Output of a DFT surrogate (not calculations).

formula  symmetry  theory  splitting between the lowest CB and the next like-spin CB [eV]
triclinic Al1 Ir1 Se6  P-1, #2  ML-r²SCAN  0.2
monoclinic F6 Mg1 Mn1 Sb1  Cm, #8  ML-r²SCAN+U  0.5